Surrogate-model predictions

Calculations on N hopping between interstitial positions in monoclinic hafnium(IV) oxide (q = -3) with surrogate r²SCAN yield a migration barrier of 2.33 eV.

Calculations on Sb hopping between interstitial positions in orthorhombic yttrium(III) fluoride (q = -1) with ML-r²SCAN yield a migration barrier of 0.63 eV.